formula	symmetry	theory	remark	spin polarization ratio at the Fermi energy (absolute value) [%]
orthorhombic Ir2Nd2O7	Fmmm, no. 69	ML-r2SCAN	4f moments left out	19.8
hexagonal AlCuMn	P63/mmc, no. 194	ML-r²SCAN+rVV10	-	0.0